Surrogate-model predictions

Task: estimate the ML-estimated HSE06 result for a vacant sulfur site paired with interstitial nickel in bulk 2H-MoS2.
Answer: energy released by the reaction v_S(0) + Ni_i(+1) → v_S–Ni_i(+1) 0.8 eV